Properties predicted by machine learning (not first-principles results):

Calculations on Sr2RbI4Br [Fm-3m] (temperature: 300) with ML-r2SCAN+rVV10 yield a mean lattice thermal conductivity with one isotope of each element at 300 K by the Boltzmann equation in r2SCAN of 0.56 W/(m K).

Calculations on GeP [R-3m] (at 300 K) with ML-r2SCAN+rVV10 yield an isotopically pure lattice thermal conductivity of 50 W/(m K).

With ML-r²SCAN, we obtain for NbTiBiO6 [P42nm] (at 300 K) an isotopically pure lattice thermal conductivity of 2.21 W/(m K).

With ML-r²SCAN, we obtain for ThNa8S6 [P63cm] a mean lattice thermal conductivity with one isotope of each element at 300 K by the Boltzmann equation in r2SCAN of 1.65 W/(m K).

Calculations on Sr2SiO4 [I-42d] (temperature: 300) with ML-r²SCAN yield a mean lattice thermal conductivity with one isotope of each element at 300 K by the Boltzmann equation in r2SCAN of 1.92 W/(m K).

With ML-r2SCAN+rVV10, we obtain for SnPbTe2 [R3m] (temperature: 300) a mean lattice thermal conductivity with one isotope of each element at 300 K by the Boltzmann equation in r2SCAN of 1.03 W/(m K).

With ML-r²SCAN, we obtain for Al2Cd3SeS5 [R3] (at 300 K) an isotopically pure lattice thermal conductivity of 3.6 W/(m K).

With ML-r2SCAN+rVV10, we obtain for Bi2ScYNa4Te8 [Cm] a mean lattice thermal conductivity with one isotope of each element at 300 K by the Boltzmann equation in r2SCAN of 1.07 W/(m K).

Calculations on Sn2In6Cd2SbP9 [P1] with ML-r2SCAN+rVV10 yield a mean lattice thermal conductivity with one isotope of each element at 300 K by the Boltzmann equation in r2SCAN of 14.5 W/(m K).

With ML-r2SCAN+U, we obtain for TiNaKF6 [P21/c] (at 300 K) an isotopically pure lattice thermal conductivity of 0.84 W/(m K).

With ML-r2SCAN+rVV10, we obtain for Si2Ge2Te3Se3 [C2/m] (temperature: 300) a mean lattice thermal conductivity with one isotope of each element at 300 K by the Boltzmann equation in r2SCAN of 1.57 W/(m K).

Calculations on Y4CaO6F2 [P-1] (at 300 K) with ML-r²SCAN yield an isotopically pure lattice thermal conductivity of 4.7 W/(m K).

Calculations on FeNaS2 [I-42d] (at 300 K) with ML-r²SCAN yield an isotopically pure lattice thermal conductivity of 2.10 W/(m K).

Calculations on EuI2 [Pnma] (at 300 K) with ML-r2SCAN+rVV10 yield an isotopically pure lattice thermal conductivity of 0.72 W/(m K).

With ML-r2SCAN+U, we obtain for Al2FeGeO6 [R3] (at 300 K) an isotopically pure lattice thermal conductivity of 15.0 W/(m K).

With ML-r²SCAN, we obtain for Zr2Zn3O7 [Cmc21] (at 300 K) an isotopically pure lattice thermal conductivity of 2.97 W/(m K).